## CaLa2ZnIn (Pca21)
ML-DFT (r2SCAN) results
resistivity ρ at 300 K: 159 μΩ·cm

## La9Mg18Ga2SiSn6 (Imm2, #44)
ML-DFT (r2SCAN) results
remark: without LO-TO splitting
ω_max(Γ): 290 cm-1